Estimated by a model fitted to DFT

ML-r2SCAN+rVV10 gives Im-3m niobium(100) on top of Fm-3m lutetium monosulfide (100) a work of separation of 2.19 J/m².
ML-r2SCAN+rVV10 gives silver(111) in contact with ilmenite-structured magnesium titanate (10−14) (remark: this method failed a lab check: a work of adhesion's change between two substrates) a work of separation of 0.7 J/m².
ML-r2SCAN+rVV10 predicts that gold(001) in contact with scheelite-structured barium tungstate (001) (remark: this method failed a lab check: a work of adhesion's change between two substrates) has a work of separation of 0.54 J/m².
ML-r2SCAN+rVV10 predicts that F-43m copper(I) bromide (110) on top of Pnma lanthanum scandate (001) has a work of separation of 1.02 J/m².
ML-r2SCAN+rVV10 predicts that P63/mmc Co(0001) on Cmmm Ta5B6(010) has a work of separation of 5.72 J/m².
ML-r2SCAN+rVV10 gives I4/mcm ditantalum boride (001) on top of Cmcm strontium pyrotantalate (010) (remark: this method failed a lab check: work of separation) a work of separation of 1.42 J/m².
ML-r2SCAN+rVV10 predicts that Fm-3m Co2MnSn(100) on top of P4/nmm AgLaOS(102) (remark: this method failed a lab check: work of separation) has a work of separation of 2.2 J/m².
ML-r2SCAN+rVV10 predicts that I4/mmm titanium trialuminide (001) on top of P4_2/n Zr3Si(100) has a work of separation of 3.3 J/m².
ML-r2SCAN+rVV10 predicts that P4/mmm TaRu(101) on top of Fm-3m potassium hydride (100) (remark: this method failed a lab check: work of separation) has a work of separation of 1.15 J/m².
ML-r2SCAN+rVV10 predicts that Pm-3m CuAu3(100) on top of I-42d copper indium diselenide (101) (remark: this method failed a lab check: work of separation) has a work of separation of 1.39 J/m².
ML-r2SCAN+rVV10 predicts that R-3m Ti8C5(0001) on top of P6_3/mmc Ti2GaN(0001) has a work of separation of 5.96 J/m².
ML-r2SCAN+rVV10 gives Fd-3m LaNi2(100) on top of P6_3/mmc vanadium phosphide (10-10) a work of separation of 3 J/m².
ML-r2SCAN+rVV10 predicts that Fm-3m nickel(111) on top of C2/m manganese phosphorus trisulfide (001) (remark: this method failed a lab check: work of separation) has a work of separation of 1.32 J/m².
ML-r2SCAN+rVV10 predicts that Fm-3m chromium nitride (100) on top of I-42d magnesium silicon arsenide (101) has a work of separation of 1.03 J/m².
ML-r2SCAN+rVV10 predicts that Pm-3m MgAg(100) on top of P4/nmm barium hydride iodide (001) (remark: this method failed a lab check: work of separation) has a work of separation of 0.33 J/m².
ML-r2SCAN+rVV10 predicts that Pm-3m Ni3Ge(100) on Pm-3m SmRh(110) has a work of separation of 3.65 J/m².
ML-r2SCAN+rVV10 gives Pm-3m TbHg(110) on top of Fd-3m zinc thioaluminate (110) (remark: this method failed a lab check: work of separation) a work of separation of 1.68 J/m².
ML-r2SCAN+rVV10 gives Pnnm chromium tetraboride (101) on top of Ibam silicon disulfide (010) (remark: this method failed a lab check: work of separation) a work of separation of 0.66 J/m².
ML-r2SCAN+rVV10 predicts that Pmmn Cu3Al(100) on top of P-6m2 molybdenum phosphide (10-11) has a work of separation of 3.21 J/m².
ML-r2SCAN+rVV10 gives AgMg(110) on SrO(001) (rock salt structure) (remark: this method failed a lab check: a work of adhesion's change between two substrates) a work of separation of 0.7 J/m².
ML-r2SCAN+rVV10 predicts that Immm K2PtS2(011) on top of Pmn2_1 copper zinc silicon sulfide (010) has a work of separation of 0.46 J/m².
ML-r2SCAN+rVV10 gives P6/mmm BaAg5(11-21) on top of Pnnm copper diselenide (010) a work of separation of 1.35 J/m².
ML-r2SCAN+rVV10 predicts that Im-3m Ta(110) on Fm-3m Pd(111) has a work of separation of 5.5 J/m².
ML-r2SCAN+rVV10 gives P6_3/mmc ruthenium(0001) on top of P-6m2 molybdenum phosphide (0001) a work of separation of 5.64 J/m².